# Surrogate-model predictions

ML-DFT (r2SCAN) gives GeO3Sr2 (space group P1, no. 1) (absolute temperature 300 K) a four phonon percent of heat carrying phonons scattering of 8.8.
ML-DFT (r2SCAN) gives Ag3Ca3NdPt3Sn (space group P1, no. 1) a width of hyperbolic range of 0.000 eV.
ML-DFT (r2SCAN) predicts that MgNiYZn (space group F-43m, no. 216) has a bulk over shear modulus of 2.50.
ML-DFT (PBEsol) gives Sr3CuZr4(PO4)8 (space group P1) a Young's modulus of 79 GPa.
ML-hybrid DFT (HSE06) gives Al2Ba3S6 (space group C2/m, no. 12) a predicted least direct gap of 3.60 eV.
ML-DFT (r2SCAN) gives Mo4Pd5Pt5RhRu (space group R3m, no. 160) a longitudinal sound speed of 5.15 km/s.
ML-r²SCAN+rVV10 predicts that CsNaS3Si (space group P212121, no. 19) has a hydrostatic bulk modulus of 21 GPa.
ML-DFT (r2SCAN) gives the (100) surface of N4SrTa2 (space group Cmcm, no. 63) (from the bulk band edges) an electron affinity of 3.54 eV.